zirconium trichloride [C2/m] by ML-r2SCAN+rVV10 → dE_g/dP -84 meV/GPa
WSc4Ir [F-43m] by ML-r2SCAN → interband ε_2 at 5 eV 9
Y4InO2 [R-3m] by ML-r2SCAN → interband ε_2 at 1.25 eV 22
CoP2O4 [P4_2/m] by ML-r2SCAN+U → estimated direct-gap volume deformation potential a_V 1.0 eV
BiZr2NbO8 [P-1] by ML-r2SCAN+rVV10 → estimated direct-gap volume deformation potential a_V 2.2 eV
Ta5Sn2Ge3Pd15Pt10 [P2_1/m] by ML-r2SCAN → fraction of incident sunlight absorbed by an opaque specimen 42 %
Co3Ni2Ge3B [P6_3/mcm] by ML-r2SCAN → second-order elastic constant C11 306 GPa
Ru2MnSn [Fm-3m] by ML-r2SCAN → ⟨ε_2^inter⟩ (800–2500 nm) 24
Li2Sb4O7 [C2/c] by ML-r2SCAN → second-order elastic constant C44 19 GPa
Li3Ti4Mn3In4CuNi [Pmm2] by ML-r2SCAN → ε″(633 nm) 19
Sr8MnSb2As [P-62m] by ML-r2SCAN+rVV10 → product of bulk resistivity and mean free path (ρ_0λ) along the optimal axis 71 ×10⁻¹⁶ Ω m²
Sc2Os5AlB2 [P4/mbm] by ML-r2SCAN → minimum unscreened plasma frequency 2.8 eV
Ba3SrNi [Pmn2_1] by ML-r2SCAN+rVV10 → Debye-averaged speed of sound 1.5 km s⁻¹
Mn2PdO6 [C2/m], T = 300 K by ML-r2SCAN → lattice thermal conductivity κ_L for 100 nm grains 44 W/m·K
Zr4Fe2Co2Si7 [Pna21] by ML-r2SCAN → maximum local magnetic moment 1.9 Bohr magnetons
BaMn2P2 [I4/mmm] by ML-r2SCAN+rVV10 and r2SCAN → ν of the strongest IR band 268 cm^-1
Cs5TiMoSCl11 [P2_1] by ML-r2SCAN+U+rVV10 → conduction-band effective mass along c 11 m0
Ir3Ga [Pm-3m] by ML-r2SCAN → volume dependence of the magnetic moment, ∂ln m/∂ln V 4.8
La2IrPd3In2 [P3m1] by ML-r2SCAN → R(450 nm) 45 %
La2Ni2Zn [C2/c] by ML-r2SCAN → R(550 nm) 58 %
LiNb2O6 [P-31m] by ML-r2SCAN → ħω of the lowest plasmon 2 eV
lanthanum fluoride (10-10) [P6_3/m] by ML-r2SCAN+rVV10 → estimated electronic band gap of the surface 7.1 eV
neptunium sesquisulfide [Pnma] by ML-r2SCAN → N(E_F) with SOC 0.057 per eV per atom
La2Hf2Zr3 [C2/m] by ML-r2SCAN → width of the hyperbolic frequency range 0.00 eV